Neural-network predictions for known or invented materials (not first-principles results).

At the ML-r2SCAN+rVV10 level, Ar(100)/Pb₂ZrTiO₆(110) [perovskite (100)] (remark: this method failed a lab check) shows an ideal work of separation of 0.2 J m⁻².
According to ML-r2SCAN+rVV10, P63/m AcBr3(10-10) on Pnma SrH2(100) (remark: this method failed a lab check) has an ideal work of separation of 0.5 J m⁻².
According to ML-r2SCAN+rVV10 with HSE06 band edges, a ZrIr₃(100)/MgAl₂O₄(111) stack (remark: this method failed a lab check) has a Φ_Bn of 2.7 eV.
At the ML-r2SCAN+rVV10 level, La₅Si₂Bi₂ (Cmce) shows a modulus of elasticity in shear of 26 GPa.
At the ML-DFT (r2SCAN) level, Si₂As₃P₆Rh₂₀ (P4/mmm) shows a Drude plasma frequency of 3.7 eV.
At the ML-DFT (r2SCAN) level, a (2̄11) slab of SnPO₃Cl₃ (P1̄) (from the bulk band edges) shows an IP of 8.3 eV.
According to ML-r2SCAN+rVV10, a neutral vacancy on the Ga sublattice (V_Ga) in Ta₂Co₂GaSb (P4̄m2) (Ga-rich limit) has an energy of formation of 4.7 eV.
At the ML-r2SCAN+rVV10 level, melt-quenched amorphous niobium zinc tin oxide (Sn/(Nb+Zn+Sn) = 0.3, Zn/(Nb+Zn+Sn) = 0.29) (remark: a learned potential made the glass) shows a formation energy E_f of -2.3 eV per atom.
At the ML-DFT (r2SCAN) level, a (213̄4) slab of Ga₆MoO₁₂ (R3̄) (from the bulk band edges) shows an IP of 7.8 eV.
At the ML-RPBE level, a (110) slab of Sr₂LaInO (P4/mmm) shows an E_ads of COOH (RPBE) of -1.7 eV.
At the ML-DFT (r2SCAN) level, melt-quenched amorphous LaSiON (18.9 at.% La, 18.2 at.% Si, 59.1 at.% O and 3.8 at.% N) (remark: a learned potential made the glass) shows a predicted electronic band gap taking tail states into account of 4.0 eV.
According to ML-DFT (r2SCAN), a (210) slab of Zn₄MnTe₄S (I4̄) has an IP of 5.5 eV.
According to ML-DD-RSH-CAM, a H interstitial (Hᵢ) in Lu₂Ti₄O₁₁ (C2/c) (remark: further charges may be stable) has an ε(+/0) − E_v of 4.7 eV.
At the ML-r2SCAN and r2SCAN+rVV10 level, Al₆Tl₅Ga₉Sb₈As₁₂ (P1̄) shows a static k value of 20.
At the ML-DFT (r2SCAN) level, SrMgNi₂ (P6₃/mmc) shows a modulus of elasticity in shear of 27 GPa.
At the ML model of a dielectric-dependent hybrid + spin-orbit coupling level, the SrₓPb₁₋ₓSnO₃ (x = 0.5)/Y₀.₅Bi₀.₅Al₀.₂₅Sc₀.₇₅O₃ heterojunction, strained to Ba₀.₅Pb₀.₅TiO₃ (001) (remark: this method failed a lab check) shows a VBO (Sr₀.₅Pb₀.₅SnO₃ relative to Y₀.₅Bi₀.₅Al₀.₂₅Sc₀.₇₅O₃) of -0.5 eV.